Calculated results with some random noise added

We ran approximate HSE06 on Ta on Hf's site next to interstitial H in HfO2 [Pca21] and found that its trap level Et − Ev (3−/2−) is 5.41 eV.